Estimates, from a fitted model

Columns: ML-estimated electron effective mass [m₀]; ML-estimated bulk modulus [GPa]
Ga1 Li9 N4, 0.428, 66
Im-3 CoSb2.996Se0.004, 0.484, 100
Ag3 Al1 P2, 0.274, 80
Mg1 Sb2 Sn1, 0.064, 44
Cd1 Ga2 Pb1 S5, 0.421, 41
Br1 Ge1 Sb1, 0.335, 23
Zn$_{0.95}$Cd$_{0.05}$Se, 0.141, 63
Na$_{2}$ZnSi$_{2.7}$Ge$_{0.3}$O$_{8}$, 0.51, 60
thallium(III) selenide, 0.272, 22
CdKSb, 0.093, 25
Cd1 Na1 Sb1, 0.155, 31
Cs4 Eu1 Se2 Te1, 0.377, 14
LaSm3S6, 0.61, 76
Ru$_{0.78}$Ir$_{0.22}$Se$_{2}$, 0.372, 150
Sb2Te1.52Se1.48, 0.133, 41
Mg1 Sb2 (I4$_{1}$22), 0.224, 33
Cd1 S4 Se1 Si1 Sr2, 0.341, 49
Cd3 N3 Pr1, 0.129, 110
cesium tantalate, 1.16, 65
Dy1 O1 Te1, 0.485, 80
Ga1 Lu1 O4 Zn1, 0.332, 160
Al2 Be1 Se4, 0.409, 56
BaTl2SO3, 0.53, 35
B5 O8 Zn1, 0.84, 200
Rb9 S24 Sb13, 0.59, 18
Ge3 Ho1 Li1 Mg4, 0.369, 57
Nd$_{1.9}$Sm$_{0.1}$Te$_{3}$, 0.323, 57
Ba1 Mg2 P2 Se8, 0.80, 32